This document contains no calculations or measurements, only machine-learned estimates of what each named method would give. Some random noise has been added.

For a system consisting of an added B atom on top of the layer as a nearest neighbour of an added F atom on top of the layer in monolayer MoSe2, the ML-estimated HSE06 pair binding energy (neutral charge states, negative if unbound) is about 3.5 eV.
The entry for an interface holding a sheet density of 9.9e14 H atoms per cm² between Os(0001) and ZnO(10-10) (wurtzite structure) (remark: this method failed a lab check: a work of adhesion's change between two substrates) records the ML-estimated r2SCAN+rVV10 separation energy per unit area (after relaxation, impurity kept on the side that minimizes the energy) as 1.22 J/m2.
We consider one Ag atom in place of a host Zn atom in the first coordination shell of H at a site normally held by S in zinc-blende ZnS, for which the ML-estimated HSE06 neutral complex binding energy is 1.8 eV.
In the case of a pair of adjacent defects in Si comprising substitutional Na and the Sn_Si substitutional defect, the pair binding energy (energy of the isolated neutral defects minus that of the neutral pair) from ML-estimated HSE06 is 1.0 eV.
For the pair dissociation energy (energy needed to split the neutral pair into isolated neutral defects) of the 1NN complex of one Ag atom in an interstitial position with one Sc atom in place of a host Ga atom in InGaZnO4 (P2/m), ML-estimated HSE06 yields 0.3 eV.
We consider Re occupying one In site and one Zr atom in an interstitial position on neighbouring sites in InGaAs2 (P-4m2), for which the ML-estimated HSE06 neutral-state binding energy is 0.97 eV.
Checked the ML-estimated r2SCAN segregation energy per atom (most stable interface position minus a position inside the semiconductor) for the amorphous Si0.6Ca0.4O1.16N0.29/SiGe(001) heterointerface hosting As on the Si sublattice (remark: an idealized interface; a learned potential made the glass) and got about -0.5 eV.
With exchange and correlation described by ML-estimated HSE06, the neutral-state binding energy for a complex of Hf occupying one Ge site and an interstitial Zn atom at nearest-neighbour separation in SiGe is about 1.78 eV.
The ML-estimated HSE06 value of the total vacancy-dopant binding energy for a vacancy whose nearest neighbours include one Be and three Zn in Ge (Fd-3m) (remark: all defects neutral) is about 3.31 eV.
Within the ML-estimated r2SCAN approximation, the segregation energy (dopant energy at the best interface site minus that inside the semiconductor) for a single Ta interstitial at the buried interface of Ca5Ge3-covered Ge(001) (remark: an idealized interface) takes the value about -1.58 eV.
Based on ML-estimated HSE06, the defect-pair binding energy (all species neutral, positive for attraction) for the nearest-neighbour pair of Si occupying one B site and the B monovacancy in BAs (F-43m) is estimated at about 1.3 eV.
Applied to a pair of adjacent defects in C comprising Mg occupying one C site and substitutional Se, ML-estimated HSE06 gives the pairing energy (isolated neutral defects minus neutral pair, positive if bound) as 6.7 eV.
